compound	symmetry	theory	V/N [A^3/atom]
ZrAg<sub>4</sub>Rh<sub>8</sub>W<sub>3</sub>	Ama2	ML-r²SCAN	15.4
Zn<sub>2</sub>Ge<sub>3</sub>O<sub>8</sub>	C2/m	ML-r²SCAN	10.3
TiNb<sub>3</sub>Si<sub>4</sub>	Pm-3m	ML-r²SCAN	15.7
Si16H15ClN4O2	P-1	ML-r2SCAN+rVV10	14.1
Fe<sub>2</sub>Ir<sub>6</sub>Sn	Fm-3m	ML-r²SCAN	14.6
LuRhGe2	Immm	ML-r2SCAN+rVV10	18.1
Hf<sub>4</sub>Th<sub>3</sub>B<sub>2</sub>N<sub>9</sub>	P-3m1	ML-r²SCAN	12.5
NiZnCl4	Pmma	ML-HSEsol	22.3
GaIrBr<sub>6</sub>	I4/mmm	ML-r2SCAN+rVV10	29.1
pyrochlore Y<sub>2</sub>Mn<sub>2</sub>O<sub>7</sub>	-	ML-r²SCAN	11.0
YGeAsO<sub>6</sub>	P312	ML-r²SCAN	11.2
TiFeIrAl	F-43m	ML-r²SCAN	13.1